Neural-network predictions for known or invented materials (not first-principles results)

ML-HSE06 run on SrZrSiO5 (space group P-1, triclinic) finished: estimated band gap = 6.10 eV
ML-HSE06 run on Tl2ScF5 (space group C2/c) finished: estimated band gap = 5.01 eV